ML estimates for known or invented materials

Within ML-DFT (r2SCAN), Tm2FeCoB2 (thulium iron cobalt boride) in P-4m2 (remark: 4f moments left out) is found to have a largest atom-resolved magnetic moment of 1.35 μ_B.

CsTlTc6At4Se8 in P21/c was studied in ML-r2SCAN+rVV10 shifted to the HSE06 gap, where its direct absorption onset at α = 1 μm⁻¹ equals 1.60 eV.

a cubic BaZrO3(110)/orthorhombic antiperovskite Sr3SiO(010) heterostructure was studied in ML-r2SCAN+rVV10 with HSE06 band edges, where its CBO (BaZrO3 relative to Sr3SiO) equals -0.39 eV.

LaRh3Pb2 in P6/mmm was studied in ML-DFT (r2SCAN), where its average imaginary part of the interband relative permittivity (800–2500 nm) equals 33.3.